Surrogate-model predictions for real and hypothetical materials (not simulated directly).

With ML-r2SCAN+rVV10 with HSE06 band edges, we obtain for Tl(0001) on WO3(001) (monoclinic tungsten trioxide type) an n-type barrier height of 0.28 eV.

With ML-DFT-r2SCAN, we obtain for Ca3Y4O9 (space group No. 2) a high-frequency dielectric constant ε_∞ (r2SCAN) of 3.68.

Calculations on NaLiRu5CuAu4In20 (space group No. 8) with ML-DFT-r2SCAN yield a modulus of elasticity in shear of 34.5 GPa.

Calculations on tetragonal AlInAs2(100) [zincblende (110)]/hexagonal ZnO(10-10) with ML-r2SCAN+rVV10 with HSE06 band edges yield a VBO (AlInAs2 relative to ZnO) of 2.09 eV.